Estimated by a model fitted to DFT

Crystal & Method & Remark & W$_{sep}$ [J m⁻²] \\
\hline
cubic TiTc(100) on orthorhombic Nb$_2$C(201) & ML-r2SCAN+rVV10 & - & 5.95 \\
cubic Pb(100) on trigonal Ta$_2$C(0001) & ML-r2SCAN+rVV10 & - & 2.52 \\
P6/mmm YSi2(10-10) on R-3m AgInO2(01-12) & ML-r2SCAN+rVV10 & this method failed a lab check: work of separation & 1.61 \\
R-3 BaSnF6(11-20) on C2/c LuNbO4(22-1) & ML-r2SCAN+rVV10 & - & 1.12 \\
orthorhombic Nb$_3$B$_4$(001) on cubic TaC(100) & ML-r2SCAN+rVV10 & - & 5.3 \\
Fm-3m Pd(111) on I4/mmm MoSi2(110) & ML-r2SCAN+rVV10 & - & 4.25 \\
orthorhombic Cd$_2$GeAs$_4$(001) on cubic BeS(110) & ML-r2SCAN+rVV10 & - & 0.25 \\
cubic LuIr$_2$(100) on tetragonal SnO(001) & ML-r2SCAN+rVV10 & this method failed a lab check: work of separation & 1.85 \\
Cd(0001)/corundum-structured In$_2$O$_3$(01$\bar{1}$2) interface & ML-r2SCAN+rVV10 & this method failed a lab check: a work of adhesion's change between two substrates & 1.02 \\
R-3 MgPSe3(0001) on R-3m CdCl2(0001) & ML-r2SCAN+rVV10 & - & 0.21 \\
Nb(110)/Al-terminated Ti$_2$AlC(0001) interface & ML-r2SCAN+rVV10 & this method has passed no lab check, and failed one on pairs that react & 3.88 \\
cubic NiMnSb(100) on cubic ZnS(110) & ML-r2SCAN+rVV10 & this method failed a lab check: work of separation & 1.2 \\
hexagonal Ru$_2$B$_3$(10$\bar{1}$2) on orthorhombic Ag$_2$SeO$_4$(111) & ML-r2SCAN+rVV10 & this method failed a lab check: work of separation & 1.93 \\
tetragonal Nb$_5$Ge$_3$(110) on orthorhombic HfGe$_2$(010) & ML-r2SCAN+rVV10 & - & 3.38 \\
P63/mmc Ru(10-11) on I4/mmm TiAl3(001) & ML-r2SCAN+rVV10 & - & 5.13 \\
I41/amd NbBO4(110) on P4/nmm AcOBr(001) & ML-r2SCAN+rVV10 & - & 0.63 \\
tetragonal Pd$_4$S(001) on cubic GaAs(100) & ML-r2SCAN+rVV10 & this method failed a lab check: work of separation & 3.08 \\
I-42d ZnSnSb2(110) on Pm-3m K3OI(110) & ML-r2SCAN+rVV10 & - & 0.32 \\
cubic HoMg(100) on cubic MgPd(111) & ML-r2SCAN+rVV10 & - & 3.01 \\
Fm-3m Cu(100) on I4/mcm CuAl2(101) & ML-r2SCAN+rVV10 & - & 2.93 \\
P4/mmm FePt(001) on P-62m TaN(10-11) & ML-r2SCAN+rVV10 & - & 3.9 \\
R-3c InF3(10-14) on R-3c CaCO3(10-14) & ML-r2SCAN+rVV10 & - & 1.68 \\
hexagonal LaCu$_2$(10$\bar{1}$1) on orthorhombic WP$_2$(010) & ML-r2SCAN+rVV10 & - & 2.24 \\
tetragonal VNi$_3$(001) on cubic K(100) & ML-r2SCAN+rVV10 & - & 0.91 \\
I4/m Hf5Te4(110) on Pnma IrGe(011) & ML-r2SCAN+rVV10 & - & 1.86 \\
hexagonal Cr$_2$AlC(0001) on tetragonal SrS$_2$(100) & ML-r2SCAN+rVV10 & this method failed a lab check: work of separation & 3.4 \\
cubic KZnF$_3$(100) on rhombohedral Ba$_3$P$_2$O$_8$(0001) & ML-r2SCAN+rVV10 & - & 0.51 \\
hexagonal LaZn$_5$(0001) on monoclinic CuNbO$_3$(021) & ML-r2SCAN+rVV10 & this method failed a lab check: work of separation & 1.63 \\
F-43m YNiSb(100) on Fm-3m CdF2(111) & ML-r2SCAN+rVV10 & - & 1.25 \\
cubic RbCl(110) on cubic Mg$_2$Si(110) & ML-r2SCAN+rVV10 & - & 0.59 \\
C2/m Ta2Te3(20-1) on Fd-3m HfMo2(111) & ML-r2SCAN+rVV10 & - & 1.8 \\
Pm-3m AuZn(110) on P4/nmm InBi(001) & ML-r2SCAN+rVV10 & - & 0.91 \\